Within ML-r2SCAN with HSE06 band edges, the Fe₃Si/Si(001) interface, with Er segregation (remark: this method failed a lab check; 4f levels left out) is found to have a Schottky barrier Φn of 0.32 eV.

Within ML-r2SCANh, lithium rhenate(VII) (#12) is found to have a high-frequency dielectric constant ε∞ of 2.70.

an In₀.₃₁₂₅Al₀.₆₈₇₅As/In₀.₃₁₂₅Al₀.₆₈₇₅P heterostructure on InP(110) was studied in ML-HSE06 with spin–orbit coupling (remark: this method failed a lab check), where its CBM of In₀.₃₁₂₅Al₀.₆₈₇₅P relative to In₀.₃₁₂₅Al₀.₆₈₇₅As equals -0.21 eV.

RbSc₂N₃ (#139) was studied in ML-r2SCAN meta-GGA, where its shear modulus equals 42.9 GPa.